Ga0.1875In0.8125As–GaP0.5625As0.4375 heterointerface, coherently strained to (001)-oriented InP by ML-HSE06 + SOC (remark: this method failed a lab check) => conduction band offset Ec(GaAs0.4375P0.5625) − Ec(In0.8125Ga0.1875As) 0.58 eV
Be2Si2B2Mo3O18 (P2/c) by ML-DD-RSH-CAM with spin-orbit coupling => estimated energy band gap 6.20 eV
Ba2Ca2LaGe2Ru2 (P4mm) by ML-r2SCAN => estimated energy band gap 0.00 eV
amorphous Si66Zr22Bi12 oxide by ML-r2SCAN with HSE06's shift (remark: a learned potential made the glass; this method failed a lab check) => estimated E_Tauc 5.22 eV
ScAs contact on Si(110) by ML-r2SCAN with HSE06 band edges (remark: this method failed a lab check) => Schottky barrier Φn 0.47 eV
(10-3) Lu3O4 surface (P-1) by ML-r2SCAN => surface energy γ 1.12 J/m²
Fr2SiP2 (Ibam) by ML-DD-RSH-CAM with spin-orbit coupling => estimated energy band gap 2.22 eV
β-Ga0.5Al1.5O3–β-Ga1.25Al0.75O3 heterointerface, coherently strained to (001)-oriented β-Ga2O3 by an ML model of a dielectric-dependent hybrid + SOC (remark: this method failed a lab check) => conduction band offset Ec(β-Al0.75Ga1.25O3) − Ec(β-Al1.5Ga0.5O3) -0.64 eV
Na3LiTe2W6O26 (Cm) by ML-r2SCAN => hole effective mass mp* 4.6 m_e
CaLaMnTiO6 (P1) by ML-r2SCAN+U => hole effective mass mp* 1.52 m_e
amorphous Sn48Ni43C9 at 2.402 g/cm³ by ML-r2SCAN+rVV10 (remark: a learned potential made the glass) => elastic modulus (E) 91 GPa
Ca2PbZrO6 (R3), substitutional Sb impurity at the Pb site by ML-r2SCAN with HSE06 band edges (remark: further charges may be stable) => acceptor ionization energy (0/−) 3.32 eV
olivine NaYbGeO4 by ML-r2SCAN => formation energy -2.54 eV atom⁻¹
a-Zr0.15In0.08Te0.31Se0.46 by ML-r2SCAN+rVV10 (remark: a learned potential made the glass) => elastic modulus (E) 25.3 GPa
ZnTiO3(10−14) (ilmenite structure)–AgMg(110) interface by ML-r2SCAN+rVV10 with HSE06 band edges => Schottky barrier Φn 0.91 eV
SrMg11Al (C2/m) by ML-r2SCAN => plasma energy ħω_p 4.50 eV